To the reader: each result here is what a machine-learned model estimates the named functional would give, not a calculation or measurement. Some random noise has been added.

Based on ML-predicted r2SCAN+rVV10, the impurity-modified work of separation for Rh(001) on anti-rutile-structured Ti2N(111) with 8.6 nitrogen atoms per square nanometre where the two meet (remark: this method has passed no lab check, and failed one on pairs that react) is estimated at about 2.6 J/m^2.
The relaxed work of separation obtained with ML-predicted r2SCAN+rVV10 for the W(110)/Si-terminated FeSi-structured CoSi(111) boundary decorated with an amount of carbon equivalent to 0.93 ML (remark: this method has passed no lab check, and failed one on pairs that react) is about 2.7 J/m^2.
What does ML-predicted DFT-HSE06 give for the E<sub>bind</sub> (positive = bound) for neutral pair from neutral constituents of a pair made of Hf at an interstitial site and Sc at an interstitial site in alpha-quartz O<sub>2</sub>Si? 0.9 eV.
If ML-predicted DFT-HSE06 is used for an Al vacancy defect neighboring Na at the Al position in aluminum arsenide, the resulting binding energy of the complex for neutral defects (positive = bound) is 1.48 eV.
For an overlayer of Pd(111) on ZrO2(111) (baddeleyite type) with boron impurities at 5.1e14 cm⁻² at the buried interface (remark: this method failed a lab check: a work of adhesion's change between two substrates), ML-predicted r2SCAN+rVV10 gives the relaxed separation work (lower of the values for leaving the impurity on the film or on the substrate) as 1.5 J/m^2.
